Machine-learning estimates, not calculations

Within ML-r2SCAN+rVV10, CsPbCl3(100) deposited on ZnGa2O4(100) is found to have an interfacial work of separation of 1.12 J m⁻².
Within ML-r2SCAN+rVV10, Cu3Au(110) deposited on Ni3S2(10-11) is found to have an interfacial work of separation of 1.93 J m⁻².
Pbca PdSe2(001) on Pnma LaYO3(001) was studied in ML-r2SCAN+rVV10, where its interfacial work of separation equals 0.65 J m⁻².
Within ML-r2SCAN+rVV10, NbO(100) deposited on TaRu(111) is found to have an interfacial work of separation of 4.22 J m⁻².
Pt3Si(11-1) deposited on Ca2SiO4(110) was studied in ML-r2SCAN+rVV10 (remark: this method failed a lab check: work of separation), where its interfacial work of separation equals 0.65 J m⁻².
Within ML-r2SCAN+rVV10, TiN(100) deposited on CdTe(110) (remark: this method failed a lab check: work of separation) is found to have an interfacial work of separation of 0.43 J m⁻².
Within ML-r2SCAN+rVV10, Ni3N(0001) deposited on ZrPtGe(001) is found to have an interfacial work of separation of 4 J m⁻².
a film of Na(110) on WSi-terminated W5Si3(110) (W5Si3 structure) was studied in ML-r2SCAN+rVV10 (remark: this method has passed no lab check, and failed one on pairs that react), where its interfacial work of separation equals 1.5 J m⁻².